Learned estimates of DFT results.

When Hf5Ru6Sn [Immm] is calculated with ML-r²SCAN, the predicted band gap is 0.00 eV.